ML estimates for real and hypothetical materials:

According to ML-PBEsol, Zr4SiC3 [P63/mmc] has a room-temperature resistivity of 24.6 micro-ohm cm.
At the ML-r²SCAN level, Pt4Co2Ga2AlC3 [P4/mmm] shows a room-temperature resistivity of 41.0 micro-ohm cm.
At the ML-r²SCAN level, SnBi3Dy4 [I4/mmm] shows a room-temperature resistivity of 27.3 micro-ohm cm.
According to ML-r²SCAN, DyLuZn2Cu2 [P3m1] has a room-temperature resistivity of 25.1 micro-ohm cm.